Estimates, from a fitted model

# ML-estimated atomic volume [Å³]; ML-estimated incompressibility [GPa]
Rb0.24Cs2.76Bi2 is 50.8 13
RuSi4 is 14.76 160
NaH4AuCl4O2 is 16.60 15
Rb2MnTi0.5V1.5I2O8F2 is 17.73 41
POF3 is 14.65 11
KBr0.9Cl0.1O4 is 16.31 19
KHfTaSe5 is 27.9 25
C8O24Cl6N2Sn is 15.22 14